compound; functional; unrelaxed interfacial cleavage energy [J/m2]
Mo(110)/ZrS₃ monolayer contact; ML-r²SCAN+rVV10; 4.97